Surrogate-model predictions for materials that may not exist (not calculations)

Formula & Symmetry & Theory & Result \\
\hline
monoclinic Fe1 P6 Pd1 & C2/m & ML-r²SCAN, from the Fermi surface & mean intraband plasma frequency 0.8 eV \\
monoclinic Al3 Ca2 In1 Rh2 & Cm & ML-DFT (r2SCAN) & plasma energy 4.5 eV \\